Machine-learning estimates, not calculations

α-quartz SiO2 (P3221), Hf on Si's site next to Sc on Si's site / ML-HSE06 / complex binding energy (Fermi energy at the conduction band edge, positive = bound): -0.19 eV
α-quartz GeO2 (P3121), Zn on Ge's site next to Zr on Ge's site / ML-HSE06 / complex binding energy (Fermi energy at the conduction band edge, positive = bound): 0.19 eV